A fitted model's guesses for materials that may not exist (not simulated directly).

ML-DFT-r2SCAN gives Ba6ZnY3 (P21/m) an ω_p of 1.11 eV.
ML-DFT-r2SCAN gives YTi5MnAlCu6 (P1) an ω_p of 1.96 eV.
ML-DFT-r2SCAN gives Ba3Al2Zn4Ag12 (I4/mmm) an ω_p of 4.03 eV.
ML-DFT-r2SCAN gives Ba3Sc2TiO9 (P-3m1) an ω_p of 1.65 eV.
ML-DFT-r2SCAN predicts that In2Ti6N7 (P63/mmc) has an ω_p of 3.24 eV.
ML-DFT-r2SCAN predicts that SrZn5Ag6 (Cmmm) has an ω_p of 6.28 eV.
ML-DFT-r2SCAN predicts that Fe3Ni14Pd3Rh28 (Amm2) has an ω_p of 3.83 eV.
ML-DFT-r2SCAN predicts that Y6C2Se2S (C2/m) has an ω_p of 2.52 eV.
ML-DFT-r2SCAN gives Co4RhIr (Immm) an ω_p of 5.32 eV.
ML-DFT-r2SCAN predicts that Ti5SbRh3Au3 (I4/mmm) has an ω_p of 2.89 eV.
ML-DFT-r2SCAN predicts that BaAgAu2Al2 (P-3m1) has an ω_p of 5.02 eV.
ML-DFT-r2SCAN predicts that Pd4Cu2Ag3 (P-3m1) has an ω_p of 5.78 eV.
ML-DFT-r2SCAN gives Nb2Fe5Mo3Ir4 (P4/mmm) an ω_p of 3.80 eV.
ML-DFT-r2SCAN gives Hf6Co5Cu (Immm) an ω_p of 3.75 eV.
ML-DFT-r2SCAN gives Ba5Ca5Zn3 (Cm) an ω_p of 1.40 eV.
ML-DFT-r2SCAN gives Cs3V2Si6W16Au9 (P6/mmm) an ω_p of 2.66 eV.